Rough figures, taken from calculations and perturbed at random.

Result for a β-AlIn$_{x}$Ga$_{1-x}$O$_{3}$ (x = 0.25)/β-AlGaO$_{3}$ heterostructure (substrate: β-Ga$_{2}$O$_{3}$(010)), approximate dielectric-dependent hybrid+SOC level, conduction band step from β-AlIn$_{0.25}$Ga$_{0.75}$O$_{3}$ to β-AlGaO$_{3}$: 0.76 eV.
Approximate HSE06 puts the migration energy barrier E$_{m}$ parallel to the (0 0 1) plane for Ca diffusing interstitially in hexagonal La$_{2}$O$_{3}$ (q=+2) at about 1.39 eV.
Result for Zn diffusing interstitially in wurtzite BeO (q=+2), approximate r2SCAN level, migration energy barrier E$_{m}$ parallel to the (0 0 1) plane: about 0.85 eV.
Based on approximate HSE06, the E$_{bind}$ (neutral defects, positive if bound) for F on N's site next to Mg on Ga's site in wurtzite GaN (P63mc) is estimated at about 4.1 eV.
Within the approximate r2SCAN (Ansatz, on a learned potential's structure, mesh ang: 32) approximation, the segregation energy per defect for a (10-15) grain boundary in Ru with C in hole 1 and C in hole 3 and O for its tight atom takes the value about -1.61 eV.
The approximate r2SCAN value of the segregation energy from bulk Ge for interstitial Na at the Ge/Si(110) interface (1.59×10¹⁴ per cm²) is about -0.01 eV.
